BeIn$_2$Se$_4$(100) surface (I$\bar{4}$) was studied in ML-r2SCAN+rVV10, where its ionisation energy equals 6.04 eV. Within ML-r2SCAN, Li$_3$CuF$_6$(10$\bar{1}$7) surface (R$\bar{3}$) is found to have an ionisation energy of 8.05 eV.